Surrogate-model predictions for real and hypothetical materials

* AgNbO₃/BaₓSr₁₋ₓZrO₃ (x = 0.5) heterojunction, pseudomorphic on BiInO₃(001): an ML model of a dielectric-dependent hybrid + SOC (remark: this method failed a lab check) conduction band offset ΔE_c (positive if lower in the first layer) 2.2 eV
* ordered Cs₀.₂₅Rb₀.₇₅Cl in Pmm2, #25: ML-DFT-HSE06 estimated band gap 6.1 eV
* AgGePS in Pca2₁, #29, silver monovacancy (VAg), in the growth limit that most favours this defect: ML-r²SCAN+rVV10 with HSE06 band edges (remark: further charges may be stable) ΔH_f (E_F = E_VBM + E_g/2) 0.3 eV
* Fe5Pt7 in P4/mmm, (100) surface: ML-DFT-r2SCAN E_surf 2.2 J/m²
* AlₓGa₁₋ₓAs (x = 0.375)/InₓAl₁₋ₓP (x = 0.3125) heterojunction, pseudomorphic on Al₀.₂₅Ga₀.₇₅P(001): ML-HSE06 + SOC (remark: this method failed a lab check) conduction band offset ΔE_c (positive if lower in the first layer) -0.4 eV
* ScTeBr in Pnma, (001) surface: ML-r²SCAN+rVV10 E_surf 0.2 J/m²
* CrB₂F₈ in C2/c, #15, (101̄) face, from the bulk band edges: ML-r²SCAN+U E_vac − E_VBM 7.1 eV
* cubic GaN (110)/La₂Zr₂O₇ (110): ML-r²SCAN+rVV10 with HSE06 band edges valence band offset ΔE_v (positive if lower in the substrate) 1.2 eV
* GeS (100)/6H SiC (0001)B: ML-r²SCAN+rVV10 with HSE06 band edges valence band offset ΔE_v (positive if lower in the substrate) 0.7 eV
* Cu₃Mg₄GeO₉ in P2₁2₁2₁, #19: ML-DFT-r2SCAN bulk modulus 155 GPa
* ZnHf₂₄Ge₁₅ in Imm2, #44: ML-DFT-r2SCAN plasma frequency 2.5 eV
* SrTiTeO5 in P21/m, (10-1) surface, from the bulk band edges: ML-DFT-HSE06 E_vac − E_VBM 6.7 eV
* GaZnAgTe₃ in Cm, #8, interstitial molybdenum (Moᵢ), in the growth limit that most favours this defect: ML-r²SCAN+rVV10 with HSE06 band edges (remark: further charges may be stable) ΔH_f (E_F = E_VBM + E_g/2) 3.4 eV
* SrCaZnAs2 in Cmc21: ML-r²SCAN and r²SCAN+rVV10 static relative permittivity 16
* Al(111) on Al-ended Ta2AlC(0001) (211 MAX structure): ML-r²SCAN+rVV10 (remark: this method failed a lab check) ideal work of separation 2.5 J/m²
* monolayer GaTe on NiSi2(110): ML-r²SCAN+rVV10 ideal work of separation (unrelaxed) 0.3 J/m²
* ThYC in R3m, #160: ML-r²SCAN+rVV10 estimated band gap 0.0 eV
* HfScSr₂Sb₄ in P2/m, #10: ML-r²SCAN+rVV10 plasma frequency 2.8 eV
* TlP₅ in Pmc2₁, #26, (130) face: ML-DFT-r2SCAN E_vac − E_VBM 5.0 eV
* V₃Ir/β-Ga₂O₃ (100): ML-r²SCAN with HSE06 band edges (remark: this method failed a lab check) φ_Bn 0.3 eV
* amorphous Sc45Ta30La20Si5 oxide: ML-DFT-HSE06 (remark: a learned potential made the glass) estimated E_g (with band tails) 5.1 eV
* Ga₂AsP (100) [zincblende (110)]/Ag₂GeS₃ (110), coincidence cell 2: ML-r²SCAN+rVV10 with HSE06 band edges valence band offset ΔE_v (positive if lower in the substrate) 0.6 eV
* PbLi₂K₂O₄ in C2/m, #12, neutral oxygen monovacancy (VO), μ_O at the O-rich limit: ML-DFT-r2SCAN formation energy E_f 2.6 eV
* ordered CaTe₀.₅S₀.₅ in P2₁/m, #11, (100) face: ML-r²SCAN+rVV10 E_surf 0.5 J/m²
* amorphous cobalt-iron-zirconium (68 at.% Co, 17 at.% Fe and 15 at.% Zr): ML-DFT-r2SCAN (remark: a learned potential made the glass; the modulus is about 15% above a fully relaxed glass's) Young's modulus 141 GPa
* In₀.₇₅Ga₀.₂₅As₀.₈₁₂₅Sb₀.₁₈₇₅/In₀.₁₈₇₅Al₀.₅₆₂₅Ga₀.₂₅As₀.₄₃₇₅Sb₀.₅₆₂₅ heterojunction, pseudomorphic on InP(001): ML-HSE06 + SOC (remark: this method failed a lab check) valence band offset ΔE_v (positive if lower in the second layer) 0.0 eV
* PdK₆Ge₂ in R3̄m, #166: ML-DFT-r2SCAN ΔH_f -0.1 eV per atom
* WAlO₄ in C2/m, #12, substitutional fluorine on the oxygen site (FO): ML-r²SCAN with HSE06 band edges (remark: further charges may be stable) (+1/0) defect level above the top of the valence band 1.7 eV
* non-crystalline germanium-silicon-tellurium-sulfur (4 at.% Ge, 50 at.% Si, 43 at.% Te and 3 at.% S): ML-r²SCAN+D3 (remark: a learned potential made the glass) estimated band gap excluding tail states 1.3 eV
* PtTe4 in C2/m: ML-PBEsol + SOC electron-phonon resistivity at 300 K 32 μΩ·cm
* Hg₂SnO₈H₈ in P2₁/c, #14: ML-DFT-HSE06 estimated band gap 3.4 eV
* Zr₁₁Mg₈N₂₀ in I4̄3d, #220: ML-DFT-r2SCAN α_V/3 at 300 K 9 10⁻⁶/K